compound & space group & system & theory & WF [eV] \\
\hline
Mo2Be & I4/mcm & (111) surface & ML-r2SCAN & 4.3 \\
Rb2PtSb & Cmcm & (310) surface & ML-r²SCAN+rVV10 & 2.1 \\
Mg2Au & I4/mcm & (321) surface & ML-r2SCAN & 3.8 \\
BaPt$_{4}$Ge$_{12}$ & Im-3 & (310) surface & ML-r2SCAN & 4.2 \\
CaIn$_{6}$Bi & P4$_{2}$/mnm & (110) surface & ML-r2SCAN & 3.8 \\
TiTaInC & P-3m1 & (0001) surface & ML-r2SCAN & 4.4 \\
ScTa$_{4}$Mn$_{3}$Si$_{2}$ & C2/m & (131) surface & ML-r2SCAN & 4.1 \\
InGaS & P31m & (10-11) surface & ML-r²SCAN+rVV10 & 4.2 \\
TiPd3 & Pm-3m & (111) surface & ML-r2SCAN & 4.9 \\
ZrAuGaSn & Pmmm & (001) surface & ML-r2SCAN & 4.3 \\
LuHfC$_{2}$ & R-3m & (0001) surface & ML-r2SCAN & 2.8 \\
InZr$_{3}$N$_{2}$ & P6$_{3}$/mmc & (0001) surface & ML-r²SCAN+rVV10 & 4.3 \\